Calculated results with some random noise added

We ran approximate HSE06 on Lu on Hf's site next to S on O's site in monoclinic HfO2 in P21/c (remark: the host may rearrange around Lu_Hf–S_O(+5); Lu_Hf–S_O(+5) may not be converged; the host may rearrange around S_O(+6); S_O(+6) may not be converged; a level of Lu_Hf–S_O may be missing) and found that its binding energy for (Lu_Hf-S_O)[5+] formed from Lu_Hf[-] + S_O[6+] (positive if bound) is 1.82 eV.

We ran approximate HSE06 on substitutional Ga on the Al site complexed with an Al monovacancy (GaAl–VAl) in theta-aluminum(III) oxide in C2/m, no. 12 and found that its binding energy for (Ga_Al-V_Al)[2-] formed from Ga_Al[0] + V_Al[2-] (positive if bound) is 0.24 eV.